Surrogate-model predictions

ML-r2SCAN+rVV10 gives the cubic ZrIr3(100)/cubic cobalt disilicide (110) interface a work of separation of 5.01 J/m². ML-r2SCAN+rVV10 gives the tetragonal copper indium diselenide (101)/rhombohedral Ba2NF(0001) interface a work of separation of 0.74 J/m². ML-r2SCAN+rVV10 predicts that Pm-3m TbMg(110) on Cmcm Gd3NbO7(100) (remark: this method failed a lab check: work of separation) has a work of separation of 1.7 J/m². ML-r2SCAN+rVV10 predicts that the B2 TbMg(111)/trigonal silicon ditelluride (0001) interface has a work of separation of 2.81 J/m². ML-r2SCAN+rVV10 gives the cubic ruthenium aluminide (100)/hexagonal strontium(10-10) interface a work of separation of 2.63 J/m². ML-r2SCAN+rVV10 gives the C15 YNi2(100)/tetragonal Nb5Se4(110) interface a work of separation of 2.01 J/m². ML-r2SCAN+rVV10 gives the cubic LaMg(111)/body-centered tetragonal indium(001) interface a work of separation of 2.3 J/m². ML-r2SCAN+rVV10 gives the hexagonal Ti2AlC(0001)/tetragonal CoPt(001) interface a work of separation of 5.44 J/m².